Surrogate-model predictions

[estimated r²SCAN+rVV10] LuIr2(100) [Fd-3m]/BN(100) [F-43m] (remark: this method failed a lab check: work of separation): work of separation = 3.7 J m⁻²
[estimated r²SCAN+rVV10] Pd7Se2(001) [P21/c]/MoS2(0001) [R3m] (remark: this method failed a lab check: work of separation): work of separation = 0.7 J m⁻²
[estimated r²SCAN+rVV10] Fm-3m Ca(111) on P63/mcm Sc5Si3(0001): work of separation = 1.7 J m⁻²
[estimated r²SCAN+rVV10] Ni2In3(10-10) [P-3m1]/Ti(0001) [P63/mmc]: work of separation = 3.9 J m⁻²
[estimated r²SCAN+rVV10] P6/mmm LaGa2(10-11) on Fm-3m Ac(111): work of separation = 1.8 J m⁻²
[estimated r²SCAN+rVV10] Fd-3m HfMo2(111) on P-3m1 Pr2O3(0001) (remark: this method failed a lab check: work of separation): work of separation = 2.1 J m⁻²
[estimated r²SCAN+rVV10] GaAs(110) [F-43m]/ErAuSn(110) [F-43m]: work of separation = 1.5 J m⁻²
[estimated r²SCAN+rVV10] ZrW2(100) [Fd-3m]/Sr2Sn(001) [Pnma] (remark: this method failed a lab check: work of separation): work of separation = 2.1 J m⁻²